Estimates for ideal, clean interfaces

Compound & Functional & Remark & Result \\
\hline
Ta₂GaC(0001) [P6₃/mmc] grown on NaI(100) [Fm3̄m] & ML-r2SCAN+rVV10 & this method failed a lab check: work of separation & separation work 0.58 J/m^2 \\
NbIr₃(110) [Pm3̄m] grown on ZrSiS(001) [P4/nmm] & ML-r2SCAN+rVV10 & - & separation work 2.3 J/m^2 \\
LuRh₂(110) [Fd3̄m] grown on Ta₅Si₃(110) [I4/mcm] & ML-r2SCAN+rVV10 & - & separation work 5.27 J/m^2 \\
Li₂Se(110) [Fm3̄m] grown on TaRuSb(100) [F4̄3m] & ML-r2SCAN+rVV10 & - & separation work 0.92 J/m^2 \\
Ni₂In₃(101̄0) [P3̄m1] grown on MgSiAs₂(110) [I4̄2d] & ML-r2SCAN+rVV10 & this method failed a lab check: work of separation & separation work 1.96 J/m^2 \\
LaMg₂(110) [Fd3̄m] grown on Ta₂N(101̄0) [P3̄1m] & ML-r2SCAN+rVV10 & - & separation work 2.86 J/m^2 \\
V₃B₄(112) [Immm] grown on Mn₂Au(110) [I4/mmm] & ML-r2SCAN+rVV10 & - & separation work 3.38 J/m^2 \\
V(110)/TaN-terminated TaN(112̄1) (ε-TaN structure) interface & ML-r2SCAN+rVV10 & this method has passed no lab check, and failed one on pairs that react & ideal work of separation (W_sep) 4.14 J/m^2 \\
Mo₅Si₃(110) [I4/mcm] grown on AlInAs₂(100) [P4̄m2] [zincblende (110)] & ML-r2SCAN+rVV10 & this method failed a lab check: work of separation & separation work 2.42 J/m^2 \\
P4/mmm MnIr(101) on P213 RhSi(110) & ML-r2SCAN+rVV10 & - & separation work 3.57 J/m^2 \\
TmAu(111) [Pm3̄m] grown on YOF(0001) [R3̄m] & ML-r2SCAN+rVV10 & this method failed a lab check: work of separation & separation work 0.91 J/m^2 \\
BP(110) [F4̄3m] grown on Pr₂O₃(110) [Ia3̄] & ML-r2SCAN+rVV10 & - & separation work 1.18 J/m^2 \\